{"compound": "Sr2LaGaO5", "space_group": "P1", "method": "ML-DFT-r2SCAN", "energy of the next conduction band above the lowest one [eV]": 0.59}
{"compound": "Li2NaNpSe4", "space_group": "R32", "method": "ML-r2SCAN+rVV10", "heat of formation with spin-orbit effects included [eV atom⁻¹]": -1.38}
{"compound": "Bi3In5O12", "space_group": "Ia-3d", "system": "at 300 K", "method": "ML-DFT-r2SCAN", "Wigner coherence term as a percentage of total κL": 57.0}
{"compound": "I2AgSi", "space_group": "Pmmn, no. 59", "method": "ML-DFT-r2SCAN", "reflectivity at 550 nm [%]": 24.9}